Formula  Space group  System  Method  Remark  Result
amorphous In45As34Hf21 oxide  -  -  ML-r²SCAN  a learned potential made the glass  static dielectric constant 13.9
triclinic Mo6 Ni1 Te8  P1, No. 1  (110) surface plane  ML-r²SCAN  -  E_surf 0.28 J m⁻²
ZnGeSb2  I-42d  temperature: 300  ML-r2SCAN+rVV10  -  average lattice thermal conductivity κL at room temperature without isotope scattering (Boltzmann transport equation, r2SCAN) 17.8 W/m·K
ZnxCd1−xSe (x = 0.0625)–In0.5625Ga0.4375As0.5Sb0.5 heterointerface on InAs(001)  -  -  ML-HSE06 with spin–orbit coupling  this method failed a lab check  conduction band offset Ec(second layer) − Ec(first layer) 0.08 eV
tetragonal Ba4 O12 Ti3 U1  I4/mmm, No. 139  -  ML-r2SCAN+U  -  ΔEf -3.46 eV/atom
triclinic Ga1 Hf8 S10 Y1  P-1, No. 2  -  ML-r²SCAN  -  shear modulus of elasticity 56 GPa
a-ZnInSnOx (Zn:In:Sn = 39:33:28)  -  -  ML-r2SCAN+rVV10  a learned potential made the glass  density ρ 6.43 g/cm³
Ta2GaC(0001) [P63/mmc] covered by Zr3Al3C5(0001) [P63/mmc]  -  -  ML-r2SCAN+rVV10  this method failed a lab check  work of separation per unit area 3.70 J m⁻²
Fm-3m K2SiF6(111) on Fm-3m MgSe(100)  -  -  ML-r2SCAN+rVV10  this method failed a lab check  work of separation per unit area 0.19 J m⁻²
Co2Al9(001) [P21/c] on SrTiN2(001) [P4/nmm]  -  -  ML-r2SCAN+rVV10 with HSE06 band edges  this method failed a lab check  n-type Schottky barrier height 0.02 eV
orthorhombic Ca1 S1 Sr1 Te1  Pnma, No. 62  -  ML-r2SCAN+rVV10  -  estimated band-gap energy 1.98 eV
Pd(111)/1L-PtTe2  -  -  ML-r2SCAN+rVV10 with HSE06 band edges  this method failed a lab check  n-type Schottky barrier height 1.03 eV
PbZrO3(011) [Pbam] covered by Zn2V2O7(110) [C2/m]  -  -  ML-r2SCAN+rVV10  this method failed a lab check  work of separation per unit area 1.13 J m⁻²
monolayer α-In2Se3 (tetrahedral In down) on Fe(110)  -  -  ML-r2SCAN+rVV10  -  unrelaxed W_sep 3.77 J m⁻²
CoSi2(111) [Fm-3m] on SnO2(110) [P42/mnm]  -  -  ML-r2SCAN+rVV10 with HSE06 band edges  this method failed a lab check  n-type Schottky barrier height -0.29 eV
rhombohedral La2 O12 S3  R-3, No. 148  -  ML-r²SCAN  without LO-TO splitting  highest phonon wavenumber at q = 0 (without LO–TO splitting) 1237 cm^-1
amorphous silicon magnesium oxynitride (Mg/(Si+Mg) = 0.15, N/(N+O) = 0.36)  -  -  an ML model of a learned potential  -  density ρ 2.64 g/cm³
orthorhombic Li1 O2  Pbca, No. 61  -  ML-HSE06  -  estimated band-gap energy 1.83 eV
tetragonal Be3 F16 O16 Sn21  P4/m, No. 83  -  ML-r2SCAN+rVV10  -  valence-band hole effective mass 3.05 m_e
cubic Bi3 La4 Mn1 O12  Im-3m, No. 229  -  ML-r2SCAN+U  -  estimated band-gap energy 0.06 eV
Mn10Ge5Se12S18  P-1  -  ML-r2SCANh  -  static k value 13.0
monoclinic Be1 Si1 Zr2  P21/m, No. 11  -  ML-r²SCAN  -  estimated band-gap energy 0.00 eV
hexagonal Ge1 Ir3 Mo2  P63/mmc, No. 194  -  ML-r²SCAN  -  intraband plasma frequency 3.63 eV
amorphous aluminum lanthanum oxynitride (La/(Al+La) = 0.18, N/(N+O) = 0.24)  -  -  ML-r2SCAN+rVV10  a learned potential made the glass  energy of formation from the elements -2.83 eV/atom
triclinic Cl3 Cs1 F1 Ga1 O3 S1  P1, No. 1  (10-1) surface plane  ML-r2SCAN+rVV10  -  E_surf 0.18 J m⁻²
orthorhombic As1 Ga1 Ge1  Imm2, No. 44  -  ML-r2SCAN+rVV10, quasi-harmonic to first order  -  direction-averaged linear expansion coefficient αL(300 K) computed with the r2SCAN functional 6.3 ppm/°C
cubic Hf6 Ni16 Zn7  Fm-3m, No. 225  -  ML-r²SCAN  -  bulk modulus K 175 GPa
tetragonal Bi1 Sc3  I4/mmm, No. 139  (101) surface plane  ML-r2SCAN+rVV10  -  workfunction 3.31 eV
monoclinic La1 N6 Nb1 Ta2  C2/m, No. 12  (10-1) surface plane  ML-r²SCAN  -  E_surf 0.92 J m⁻²
triclinic Au1 Be7 Fe8 S16  P1, No. 1  -  ML-HSE06  -  estimated band-gap energy 1.32 eV
orthorhombic Bi3 O12 Sc3 Y2  Pbca, No. 61  -  ML-r²SCAN  without LO-TO splitting  highest phonon wavenumber at q = 0 (without LO–TO splitting) 688 cm^-1
orthorhombic Ir1 Pt3 V12  Pmmm, No. 47  (012) surface plane  ML-r²SCAN  -  workfunction 4.17 eV